ML estimates for possibly hypothetical materials

| compound | symmetry | theory | inverse volume compressibility [GPa] |
|---|---|---|---|
| FeIr4Zn5 | P4/mmm | ML-r2SCAN | 205 |
| SrPd₂AgGe | P4/nmm | ML-r2SCAN | 89 |